Neural-network predictions for real and hypothetical materials.

[ML-HSE06 hybrid DFT] RbYFeO3 in P21/m, no. 11: predicted Eg = 2.57 eV
[ML-G0W0 with spin-orbit coupling] NaScS2 in I41/amd, no. 141: predicted Eg = 3.03 eV
[ML-HSE06 hybrid DFT] ordered Mg0.75Zn0.25Sb in P21, no. 4: predicted Eg = 0.91 eV
[ML-HSE06 hybrid DFT] Mo9O3P13 in Cm: predicted Eg = 0.00 eV
[ML-HSE06 hybrid DFT] Na2CdSnTe2S2 in C2: predicted Eg = 2.12 eV
[ML-HSE06 hybrid DFT] NaPaTiTe5 in C2/c, no. 15: predicted Eg = 0.84 eV
[ML-HSE06 hybrid DFT] SbAs3H8F20 in Cmme, no. 67: predicted Eg = 7.08 eV
[ML-HSE06 hybrid DFT] Sn(NO3)3 in Ima2, no. 46: predicted Eg = 3.15 eV
[ML-HSE06 hybrid DFT] C12Zn6N2S3 in P-1, no. 2: predicted Eg = 0.75 eV
[ML-HSE06 hybrid DFT] Lu2CN in P4/mmm: predicted Eg = 0.00 eV
[ML-HSE06 hybrid DFT] Ca2SrAs2 in Cmc21: predicted Eg = 1.85 eV
[ML-HSE06 hybrid DFT] C15H11NOS2 in P-1, no. 2: predicted Eg = 2.88 eV